Estimated by a model fitted to DFT

ML-estimated r2SCAN+rVV10 run on R-3m Bi(01-12) on P213 FeSi(110) (remark: this method failed a lab check: work of separation) finished: work of separation (WoS) = 1.5 J m⁻²
ML-estimated r2SCAN+rVV10 run on Fm-3m Ag(110) on P63mc CdBr2(0001) (remark: this method failed a lab check: work of separation) finished: work of separation (WoS) = 0.4 J m⁻²
ML-estimated r2SCAN+rVV10 run on TaP(001) grown on Na(110) finished: work of separation (WoS) = 1.5 J m⁻²
ML-estimated r2SCAN+rVV10 run on Fm-3m Co(110) on I4/mcm TiSb2(101) finished: work of separation (WoS) = 3.2 J m⁻²